La$_{0.5}$Bi$_{0.5}$Al$_{0.25}$Sc$_{0.75}$O$_{3}$/AgTaO$_{3}$, (001) orientation, at the in-plane lattice constant of LSAT; an ML model of a dielectric-dependent hybrid + SOC (remark: this method failed a lab check); hole barrier from the first layer into the second 0.23 eV
β-(Al$_{x}$Ga$_{1-x}$)$_{2}$O$_{3}$ (x = 0.75)/β-AlGaO$_{3}$, (001) orientation, at the in-plane lattice constant of β-AlIn$_{0.25}$Ga$_{0.75}$O$_{3}$; an ML model of a dielectric-dependent hybrid + SOC (remark: this method failed a lab check); hole barrier from the first layer into the second -0.17 eV
β-Al1.25In0.5Ga0.25O3/β-Al1.5Ga0.5O3 on β-Al0.5In0.25Ga1.25O3(−201); an ML model of a dielectric-dependent hybrid + SOC (remark: this method failed a lab check); hole barrier from the first layer into the second 0.44 eV
β-Al$_{0.25}$In$_{0.5}$Ga$_{1.25}$O$_{3}$/β-Ga$_{2}$O$_{3}$, ($\bar{2}$01) orientation, at the in-plane lattice constant of β-Al$_{1.5}$Ga$_{0.5}$O$_{3}$; an ML model of a dielectric-dependent hybrid + SOC (remark: this method failed a lab check); hole barrier from the first layer into the second 0.44 eV
β-(Al$_{x}$Ga$_{1-x}$)$_{2}$O$_{3}$ (x = 0.25)/β-Al$_{0.5}$In$_{0.25}$Ga$_{1.25}$O$_{3}$, ($\bar{2}$01) orientation, at the in-plane lattice constant of β-Al$_{1.25}$In$_{0.5}$Ga$_{0.25}$O$_{3}$; an ML model of a dielectric-dependent hybrid + SOC (remark: this method failed a lab check); hole barrier from the first layer into the second -0.14 eV
LaAl$_{x}$Sc$_{1-x}$O$_{3}$ (x = 0.25)/K$_{x}$Ag$_{1-x}$NbO$_{3}$ (x = 0.5), (001) orientation, at the in-plane lattice constant of NdGaO$_{3}$; an ML model of a dielectric-dependent hybrid + SOC (remark: this method failed a lab check); hole barrier from the first layer into the second -0.51 eV
NaTaO$_{3}$/LaAl$_{x}$Sc$_{1-x}$O$_{3}$ (x = 0.75), (001) orientation, at the in-plane lattice constant of PbHfO$_{3}$; an ML model of a dielectric-dependent hybrid + SOC (remark: this method failed a lab check); hole barrier from the first layer into the second 0.07 eV
β-(Al$_{x}$Ga$_{1-x}$)$_{2}$O$_{3}$ (x = 0.375)/β-AlGaO$_{3}$, (010) orientation, at the in-plane lattice constant of β-Al$_{0.25}$In$_{0.25}$Ga$_{1.5}$O$_{3}$; an ML model of a dielectric-dependent hybrid + SOC (remark: this method failed a lab check); hole barrier from the first layer into the second 0.03 eV
La$_{x}$Y$_{1-x}$InO$_{3}$ (x = 0.5)/K$_{x}$Na$_{1-x}$TaO$_{3}$ (x = 0.5), (001) orientation, at the in-plane lattice constant of K$_{0.5}$Ag$_{0.5}$TaO$_{3}$; an ML model of a dielectric-dependent hybrid + SOC (remark: this method failed a lab check); hole barrier from the first layer into the second 0.25 eV
β-(Al$_{x}$Ga$_{1-x}$)$_{2}$O$_{3}$ (x = 0.75)/β-(In$_{x}$Ga$_{1-x}$)$_{2}$O$_{3}$ (x = 0.25), (010) orientation, at the in-plane lattice constant of β-Al$_{0.5}$Ga$_{1.5}$O$_{3}$; an ML model of a dielectric-dependent hybrid + SOC (remark: this method failed a lab check); hole barrier from the first layer into the second -0.22 eV
NaSbO$_{3}$/YPrO$_{3}$, (001) orientation, at the in-plane lattice constant of AgTaO$_{3}$; an ML model of a dielectric-dependent hybrid + SOC (remark: this method failed a lab check); hole barrier from the first layer into the second -0.82 eV
Ba$_{x}$Pb$_{1-x}$TiO$_{3}$ (x = 0.5)/K$_{x}$Ag$_{1-x}$TaO$_{3}$ (x = 0.5), (001) orientation, at the in-plane lattice constant of SrTiO$_{3}$; an ML model of a dielectric-dependent hybrid + SOC (remark: this method failed a lab check); hole barrier from the first layer into the second 0.79 eV
AgTaO3/PbSn0.25Ti0.75O3 on AgTa0.25Sb0.75O3(001); an ML model of a dielectric-dependent hybrid + SOC (remark: this method failed a lab check); hole barrier from the first layer into the second -0.42 eV
KTa0.25Sb0.75O3/NaSbO3 on NdScO3(001); an ML model of a dielectric-dependent hybrid + SOC (remark: this method failed a lab check); hole barrier from the first layer into the second 0.15 eV
β-Al$_{x}$In$_{1-x}$GaO$_{3}$ (x = 0.75)/β-(Al$_{x}$Ga$_{1-x}$)$_{2}$O$_{3}$ (x = 0.625), ($\bar{2}$01) orientation, at the in-plane lattice constant of β-AlGaO$_{3}$; an ML model of a dielectric-dependent hybrid + SOC (remark: this method failed a lab check); hole barrier from the first layer into the second 0.43 eV
β-(Al$_{x}$Ga$_{1-x}$)$_{2}$O$_{3}$ (x = 0.125)/β-LuGaO$_{3}$, (001) orientation, at the in-plane lattice constant of β-Al$_{1.25}$In$_{0.25}$Ga$_{0.5}$O$_{3}$; an ML model of a dielectric-dependent hybrid + SOC (remark: this method failed a lab check); hole barrier from the first layer into the second -0.27 eV